Surrogate-model predictions

We ran ML-predicted r²SCAN+rVV10 on C2/m TaSb2(001) on Pnma Sr3SiO(100) (remark: this method failed a lab check: work of separation) and found that its interface separation energy is 1.6 J m-2. We ran ML-predicted r²SCAN+rVV10 on an orthorhombic Sr₂SnS₄(010)/antifluorite Na₂Te(110) junction and found that its interface separation energy is 0.6 J m-2. We ran ML-predicted r²SCAN+rVV10 on a monoclinic Ni₃Sn₄(201̄)/tetragonal TiAl₃(101) junction and found that its interface separation energy is 3 J m-2. When a film of RuAl(110) on WSi₂(110) (molybdenum disilicide structure) is calculated with ML-predicted r²SCAN+rVV10 (remark: this method has passed no lab check, and failed one on pairs that react), the work of interfacial separation per unit area is 4.6 J m-2. When P-4m2 HgCdTe2(100) [zincblende (110)] on Cmcm YBO3(100) is calculated with ML-predicted r²SCAN+rVV10, the interface separation energy is 0.9 J m-2. We ran ML-predicted r²SCAN+rVV10 on a pyrochlore Bi₂Ru₂O₇(100)/cubic NaF(100) junction (remark: this method failed a lab check: work of separation) and found that its interface separation energy is 0.6 J m-2. When a film of W(110) on MgCO₃(101̄4) (calcite structure) is calculated with ML-predicted r²SCAN+rVV10 (remark: this method failed a lab check: a work of adhesion's change between two substrates), the work of interfacial separation per unit area is 0.8 J m-2. When a film of Pb(001) on TeO₂(101) (paratellurite structure) is calculated with ML-predicted r²SCAN+rVV10 (remark: this method failed a lab check: a work of adhesion's change between two substrates), the work of interfacial separation per unit area is 0.4 J m-2. We ran ML-predicted r²SCAN+rVV10 on a cubic RhSi(110)/β-PbF₂(110) junction (remark: this method failed a lab check: work of separation) and found that its interface separation energy is 0.6 J m-2. When a hexagonal Zr₅Ge₃(0001)/fcc Pt(100) junction is calculated with ML-predicted r²SCAN+rVV10, the interface separation energy is 5.8 J m-2. We ran ML-predicted r²SCAN+rVV10 on a bcc Cs(110)/B2 YAg(111) junction and found that its interface separation energy is 0.8 J m-2. We ran ML-predicted r²SCAN+rVV10 on a β′-TaRu(110)/cubic K₂PtCl₆(100) junction (remark: this method failed a lab check: work of separation) and found that its interface separation energy is 1 J m-2. When a monoclinic MgWO₄(110)/ferroelectric orthorhombic ZrO₂(110) junction is calculated with ML-predicted r²SCAN+rVV10, the interface separation energy is 2.9 J m-2. When Pm-3m TbHg(100) on Ibam V6Si5(010) is calculated with ML-predicted r²SCAN+rVV10, the interface separation energy is 3.4 J m-2. We ran ML-predicted r²SCAN+rVV10 on a tetragonal Ba₂CaWO₆(110)/half-Heusler VFeSb(100) junction and found that its interface separation energy is 2 J m-2. When a cubic HfN(100)/tetragonal Nb₅Se₄(100) junction is calculated with ML-predicted r²SCAN+rVV10, the interface separation energy is 0.9 J m-2. When a tetragonal Ir₃Si(101)/hexagonal Ru(101̄1) junction is calculated with ML-predicted r²SCAN+rVV10, the interface separation energy is 5.5 J m-2. When a tetragonal Pd₄S(100)/tetragonal CuGaS₂(110) junction is calculated with ML-predicted r²SCAN+rVV10 (remark: this method failed a lab check: work of separation), the interface separation energy is 1.8 J m-2. We ran ML-predicted r²SCAN+rVV10 on Cmcm ZrGe2(010) on F-43m ScPtSb(110) (remark: this method failed a lab check: work of separation) and found that its interface separation energy is 2 J m-2. We ran ML-predicted r²SCAN+rVV10 on a cubic Cu₃Au(100)/tetragonal Nb₅Te₄(110) junction and found that its interface separation energy is 1.7 J m-2. We ran ML-predicted r²SCAN+rVV10 on a tetragonal ZnSnAs₂(100)/tetragonal LaOCl(001) junction and found that its interface separation energy is 0.4 J m-2. We ran ML-predicted r²SCAN+rVV10 on a cubic MgSe(100)/orthorhombic Bi₂S₃(100) junction and found that its interface separation energy is 0.4 J m-2. When a C15 MgCu₂(111)/hexagonal TaSi₂(0001) junction is calculated with ML-predicted r²SCAN+rVV10, the interface separation energy is 4.2 J m-2. We ran ML-predicted r²SCAN+rVV10 on I4/mcm V5Si3(101) on P4/mmm MnIr(101) and found that its interface separation energy is 4.2 J m-2.